Pa-3 PtAs2(100) on P63mc AlN(10-10) was studied in ML-r²SCAN+rVV10 (remark: this method failed a lab check), where its work of separation equals 1.66 J m-2.

Pm-3m LaAlO3(100) on R-3m NaYS2(0001) was studied in ML-r²SCAN+rVV10 (remark: this method failed a lab check), where its work of separation equals 1.13 J m-2.

Within ML-r²SCAN+rVV10, CaZnF4(101) on top of TiS2(0001) (remark: this method failed a lab check) is found to have a work of separation of 0.34 J m-2.

Pm-3m ZrRh3(110) on F-43m GaAs(110) was studied in ML-r²SCAN+rVV10 (remark: this method failed a lab check), where its work of separation equals 3.32 J m-2.

Within ML-r²SCAN+rVV10, Li2S(110) on top of Bi2Ti4O11(100) (remark: this method failed a lab check) is found to have a work of separation of 0.71 J m-2.

Within ML-r²SCAN+rVV10, BaSe3(101) on top of WC(10-11) (remark: this method failed a lab check) is found to have a work of separation of 2.62 J m-2.

Within ML-r²SCAN+rVV10, HfMo2(100) on top of ilmenite-type CaSnO3(10-14), lattice match 2 (remark: this method failed a lab check) is found to have a work of separation of 3.41 J m-2.

Within ML-r²SCAN+rVV10, Co2FeGa(110) on top of CdAs2O6(10-11) (remark: this method failed a lab check) is found to have a work of separation of 1.81 J m-2.